Estimated by a model fitted to DFT

β-Ga2O3 (C2/m), As on Ga's site next to La on Ga's site by surrogate HSE06 -> binding energy for As_Ga(+2) + La_Ga(0) → As_Ga–La_Ga(+2) 0.25 eV
diamond cubic Si, Pd on Si's site next to Pd on Si's site by estimated HSE06 -> charge-conserving binding energy for Pd_Si(0) + Pd_Si(+1) → Pd_Si–Pd_Si(+1) 1.19 eV
wurtzite GaN (P63mc), 1NN complex of the O interstitial with the Be-on-Ga substitution by ML-estimated HSE06 -> pair binding energy for a Fermi level at the conduction band's bottom -0.44 eV
rock-salt MgO, extra K atom between lattice sites in the first coordination shell of N on the O sublattice by ML-HSE06 -> binding energy (positive if they attract) (N_O(+1) + K_i(+1) → N_O–K_i(+2)) -0.26 eV
α-Al2O3, Mg_Al-C_i complex by estimated HSE06 -> binding energy (positive if they attract) (between neutral defects) 4.04 eV
monoclinic ZrO2 (P21/c), single Cu interstitial in the first coordination shell of one O atom in an interstitial position by ML-HSE06 -> binding energy (positive if they attract) (between neutral defects) 3.41 eV
o-HfO2 (Pca21), nearest-neighbor pair of Ti in place of one Hf atom and an In atom occupying a Hf site by ML-predicted HSE06 -> binding energy (positive if they attract) (In_Hf(0) + Ti_Hf(0) → In_Hf–Ti_Hf(0)) 0.21 eV
wurtzite AlN, Cl_i-Ni_i complex by surrogate HSE06 -> equilibrium binding energy at the conduction band's bottom 0.54 eV
c-BN, complex of C substituting for B and Sb substituting for B by estimated HSE06 -> neutral complex dissociation energy 1.39 eV
β-Si3N4 (P63/m), complex of a V_N vacancy and an oxygen interstitial by surrogate HSE06 -> neutral complex dissociation energy 3.62 eV
3C-SiC (F-43m), C monovacancy paired with Cl at an interstitial site at nearest-neighbour distance by ML-HSE06 -> neutral binding energy 3.5 eV
α-quartz SiO2, As occupying one Si site as a nearest neighbour of one K atom in an interstitial position by ML-predicted HSE06 -> energy released by the reaction As_Si(+1) + K_i(+1) → As_Si–K_i(+2) -1.13 eV
ZB InP, As_P-C_P pair by ML-HSE06 -> binding energy (Fermi level at mid-gap) 0.07 eV
bixbyite In2O3 (Ia-3), interstitial Cl atom as a nearest neighbour of F substituting for O by ML-HSE06 -> binding energy (attraction positive) for F_O(+1) + Cl_i(+1) → F_O–Cl_i(+2) -0.25 eV
wurtzite ZnO, 1NN complex of a single La atom replacing Zn with Si occupying one Zn site by estimated HSE06 -> binding energy (positive if they attract) (La_Zn(+1) + Si_Zn(+2) → La_Zn–Si_Zn(+3)) -0.81 eV
zinc-blende BAs, indium at a boron site beside fluorine on the arsenic site by estimated HSE06 -> binding energy for E_F pinned at the conduction band's bottom 1.9 eV